Surrogate-model predictions

- cadmium(II) telluride (CdTe), Co diffusing interstitially, 2+ charge state: surrogate r2SCAN meta-GGA migration barrier 0.45 eV
- monoclinic ordered Hf₀.₅Zr₀.₅O₂ (space group Pc), Cuᵢ–Sr_Hf center, an ordered alloy: ML-HSE06 hybrid DFT binding energy (Fermi energy at mid-gap, energy released on pairing) 0.55 eV
- monoclinic indium gallium zinc oxide (InGaZnO₄) (space group P2/m), Zn_Ga–Ge_Zn center, an ordered alloy: estimated HSE06 hybrid DFT binding energy (Fermi energy at mid-gap, energy released on pairing) 0.79 eV
- monoclinic hafnium(IV) oxide (space group P2₁/c), Hᵢ–P_O center: ML-estimated HSE06 hybrid DFT (remark: shallow levels aren't counted) E(0/−2) - E_VBM 4.54 eV
- wurtzite ZnO (space group P63mc), Hf on Zn's site next to N on O's site: ML-estimated HSE06 hybrid DFT binding energy (Hf_Zn[+2] + N_O[0] ⇌ (Hf_Zn–N_O)[+2], energy released on pairing) 0.15 eV
- cubic diindium trioxide, Zr_In–In_O center: ML-predicted HSE06 hybrid DFT binding energy (Fermi level at the host's own trapped hole's level, energy released on pairing) -1.32 eV
- CaF2 (space group Fm-3m), Ga on Ca's site next to P on F's site: ML-estimated HSE06 hybrid DFT binding energy (Ga_Ca[−1] + P_F[−2] ⇌ (Ga_Ca–P_F)[−3], energy released on pairing) 0.68 eV
- 4H-carborundum, vanadium at the Si position paired with Mg at the C position: surrogate HSE06 hybrid DFT (remark: shallow levels aren't counted) E(−1/−2) - E_VBM 2.63 eV
- CuAu-type In₀.₅Ga₀.₅As, Mnᵢ–Sn_In center, an ordered alloy: surrogate HSE06 hybrid DFT (remark: shallow levels aren't counted) E(+2/+1) - E_VBM 0.21 eV
- alpha-quartz SiO2 (space group P3221), N on O's site next to interstitial Cu: ML-HSE06 hybrid DFT binding energy (N_O[0] + Cuᵢ[+2] ⇌ (N_O–Cuᵢ)[+2], energy released on pairing) 0.68 eV
- theta-aluminum(III) oxide, Mg_Al–Ba_Al center: ML-estimated HSE06 hybrid DFT (remark: shallow levels aren't counted) E_CBM - E(+1/0) 6.12 eV
- bixbyite yttrium sesquioxide, S diffusing interstitially, neutral charge state: ML-r2SCAN meta-GGA migration barrier 1.25 eV
- bixbyite scandium sesquioxide, Zr_Sc–S_O center: ML-estimated HSE06 hybrid DFT binding energy (neutral pair from neutral constituents, energy released on pairing) 0.38 eV
- wurtzite GaN (space group P63mc), Ge on Ga's site next to Si on N's site: ML-predicted HSE06 hybrid DFT (remark: shallow levels aren't counted) E_CBM - E(+2/+1) 2.63 eV
- gallium monoarsenide (GaAs), V_Ga–Ge_Ga center: ML-estimated HSE06 hybrid DFT (remark: shallow levels aren't counted) E(0/−1) - E_VBM 0.21 eV
- Ga2O3 (space group C2/m), C migration by the vacancy mechanism, β-phase, on O's site, paired with a vacancy of O, charge -2: ML-estimated r2SCAN meta-GGA migration barrier 3.57 eV